Estimates from a network trained on simulations (not simulated directly).

formula, space group, functional, result
Sr3SiO5, No. 186, ML-r2SCAN shifted to the HSE06 gap, "n (E ∥ c, λ = 589 nm) 1.77"
CaGaGe, No. 187, ML-DFT-r2SCAN, ε2 at 0.75 eV excluding the intraband (Drude) term 8.2